CaMg4Ge2 (space group C2/m) was studied in ML-r2SCAN, where its daylight transmission at 10 nm thickness equals 18.1 %.
Within ML-r2SCAN, Mg3PN (space group Pnma) is found to have an electronic contribution to the polarizability of 12.2 Å³ per formula unit.
YIn2Ag2Sn2 (space group R-3m) was studied in ML-r2SCAN, where its estimated band-gap energy (incl. SOC) equals 0.00 eV.
Within ML-r2SCAN, Ru2Hf3 (space group P-4c2) is found to have a Re ε_r at 633 nm wavelength of 6.1.